A fitted model's guesses for known or invented materials

When the point defect v_N^× in monoclinic CSeS6N5Cl7 (space group P21/c) (N-rich regime) is calculated with ML-r²SCAN+rVV10, the ΔE_f is 0.68 eV.

We ran ML-HSE06 hybrid DFT on triclinic Te14H15NO2 (space group P-1) and found that its estimated VBM–CBM gap is 1.07 eV.

We ran ML-r²SCAN+U on a neutral Al vacancy in YCo3Al4O12 (space group P21/c) (Al-rich) and found that its ΔE_f is 11.61 eV.

When orthorhombic Zn-Os-Ir compound ZnOsIr (space group Imma) is calculated with ML-r2SCAN meta-GGA, the estimated VBM–CBM gap is 0.00 eV.